Machine-learning estimates, not calculations

HfO2 [Pca2_1, orthorhombic], S–In complex (S_O–In_Hf) | ML-predicted HSE | binding energy (positive if they attract) (Fermi level at the conduction band's bottom) 0.38 eV